Machine-learning estimates for possibly hypothetical materials (not first-principles results):

rhombohedral SrLa2GeO6 (space group R-3) by ML-DFT-r2SCAN -> splitting of the top two valence bands 0.216 eV
tetragonal Ba2Ca2As2S (space group I4/mmm) by ML-r2SCAN+rVV10 -> splitting of the top two valence bands 0.022 eV
cubic Ba3CaTi4O12 (space group Im-3m) by ML-DFT-r2SCAN -> splitting of the top two valence bands 0.001 eV
rhombohedral Ga3Rh5O12 (space group R3) by ML-DFT-r2SCAN -> splitting of the top two valence bands 0.007 eV
triclinic Si9H9Br3 (space group P-1) by ML-r2SCAN+rVV10 -> splitting of the top two valence bands 0.233 eV
monoclinic KHfS2F (space group P21/m) by ML-r2SCAN+rVV10 -> splitting of the top two valence bands 0.094 eV
triclinic C32H24P6O2 (space group P-1) by ML-r2SCAN+rVV10 -> splitting of the top two valence bands 0.080 eV
monoclinic KGa3S5 (space group C2/m) by ML-DFT-r2SCAN -> splitting of the top two valence bands 0.022 eV
monoclinic Ge12H11N3O5 (space group P21) by ML-r2SCAN+rVV10 -> splitting of the top two valence bands 0.005 eV
monoclinic ordered Ge0.125Si0.875 (space group P21/c) by ML-DFT-r2SCAN -> splitting of the top two valence bands 0.003 eV
BaGaIO6 (space group P312) by ML-DFT-r2SCAN -> splitting of the top two valence bands 0.010 eV
monoclinic Cs3GaS3 (space group C2/m) by ML-r2SCAN+rVV10 -> splitting of the top two valence bands 0.002 eV
tetragonal RbBaYWO6 (space group P42/mmc) by ML-DFT-r2SCAN -> splitting of the top two valence bands 0.001 eV
trigonal BaCaTaInO6 (space group P3m1) by ML-DFT-r2SCAN -> splitting of the top two valence bands 0.001 eV
orthorhombic Cd(SeH)Br (space group Pmn21) by ML-r2SCAN+rVV10 -> splitting of the top two valence bands 0.070 eV
rhombohedral Ca2AuN (space group R3m) by ML-DFT-r2SCAN -> splitting of the top two valence bands 0.009 eV